Estimated by a model fitted to DFT

P63/mmc TaS2(0001) on Fm-3m TbAs(100) / ML-r2SCAN+rVV10 / work of interfacial separation 1.01 J/m²
Rh(001)/TiO2-terminated BaTiO3(001) / ML-r2SCAN+rVV10 (remark: this method failed a lab check: a work of adhesion's change between two substrates) / work of separation (WoS) 1.87 J/m²
cubic CdS(100) with a Ba2SnO4(001) overlayer / ML-r2SCAN+rVV10 / work of interfacial separation 0.83 J/m²
Mg4Ta2O9(0001) with a Sr(0001) overlayer / ML-r2SCAN+rVV10 (remark: this method failed a lab check: work of separation) / work of interfacial separation 0.86 J/m²
Fm-3m PbF2(111) on Fm-3m PbSe(111) / ML-r2SCAN+rVV10 / work of interfacial separation 0.37 J/m²
Ir4Si5(001) with a Nb2C(100) overlayer / ML-r2SCAN+rVV10 / work of interfacial separation 4.24 J/m²
CoSi2(111) with a HoTl(111) overlayer / ML-r2SCAN+rVV10 / work of interfacial separation 2.59 J/m²
MoSe2(0001) with a TiSi2(010) (Fddd) overlayer / ML-r2SCAN+rVV10 (remark: this method failed a lab check: work of separation) / work of interfacial separation 0.48 J/m²
Gd3BiO3(100) with a HfRu(100) overlayer / ML-r2SCAN+rVV10 (remark: this method failed a lab check: work of separation) / work of interfacial separation 3.02 J/m²
Fm-3m Pt(100) on Im-3m V(110) / ML-r2SCAN+rVV10 / work of interfacial separation 6.39 J/m²
TiTc(111) with a TaNi2(001) overlayer / ML-r2SCAN+rVV10 / work of interfacial separation 4.75 J/m²
Fm-3m CoSi2(110) on Fm-3m Li3Sb(110) / ML-r2SCAN+rVV10 (remark: this method failed a lab check: work of separation) / work of interfacial separation 1.56 J/m²
Re(0001) on B-ended Ta2B(001) (CuAl2 structure) / ML-r2SCAN+rVV10 (remark: this method has passed no lab check, and failed one on pairs that react) / work of separation (WoS) 5.56 J/m²
Pm-3m Pd3Sn(111) on Fd-3m LaPt2(111) / ML-r2SCAN+rVV10 / work of interfacial separation 2.94 J/m²
GeSe(100) with a Pt(111) overlayer / ML-r2SCAN+rVV10 (remark: this method failed a lab check: work of separation) / work of interfacial separation 1.81 J/m²
NbRuSb(110) with a Ca2Ta2O7(110) overlayer / ML-r2SCAN+rVV10 / work of interfacial separation 1.21 J/m²
ZnO(10-10) with a CoSi(111) overlayer / ML-r2SCAN+rVV10 (remark: this method failed a lab check: work of separation) / work of interfacial separation 2.14 J/m²
K2UO4(001) with a Ca4As2O(101) overlayer / ML-r2SCAN+rVV10 / work of interfacial separation 0.74 J/m²
Pd7Se4(100) with a NiSi(001) overlayer / ML-r2SCAN+rVV10 / work of interfacial separation 2.87 J/m²
Ag(111) with a LaPb3(100) overlayer / ML-r2SCAN+rVV10 / work of interfacial separation 1.6 J/m²
RuAl2(101) with a TaON(100) overlayer / ML-r2SCAN+rVV10 / work of interfacial separation 1.73 J/m²
ScRh3(111) with a DyH2(111) overlayer / ML-r2SCAN+rVV10 / work of interfacial separation 2.64 J/m²
Li2CeP2(0001) with a CoGa(110) overlayer / ML-r2SCAN+rVV10 (remark: this method failed a lab check: work of separation) / work of interfacial separation 1.08 J/m²
Li3P(10-10) with an IrO2(110) overlayer / ML-r2SCAN+rVV10 (remark: this method failed a lab check: work of separation) / work of interfacial separation 1.95 J/m²